Crystal  Symmetry  Theory  Estimated E_gap [eV]
yttrium tantalate (YTaO4)  P2/c  ML-GW (G₀W₀@r2SCAN)  6.3